1. amorphous Ti45Sr42Hf13 oxide: ML-r2SCAN with HSE06's shift (remark: a learned potential made the glass; this method failed a lab check) estimated Tauc optical gap 4.61 eV
2. Nb3Pd18Sn11Ta2 (P4/mmm): ML-r2SCAN bulk modulus B 146 GPa
3. β-Ga2O3/β-Al0.75In0.5Ga0.75O3 heterojunction on β-Al1.5In0.5O3(−201): an ML model of a dielectric-dependent hybrid+SOC (remark: this method failed a lab check) band offset CBM(second layer) − CBM(first layer) 0.26 eV
4. Sr2Pt3CuZn4 (P-4m2): ML-r2SCAN estimated energy band gap 0.00 eV
5. La3Sb4SrTe4 (P4mm): ML-r2SCAN unscreened plasma frequency 4.34 eV
6. CsKMgO5Y2 (R3m), neutral O-site vacancy, in the oxygen-rich limit: ML-r2SCAN defect formation energy 6.63 eV
7. ClMnO6Rb (P312): ML-r2SCAN+U bulk modulus B 47.5 GPa
8. amorphous Zr82Ag18 oxide: ML-r2SCAN+rVV10 (remark: a learned potential made the glass) mass per unit volume 5.87 g cm⁻³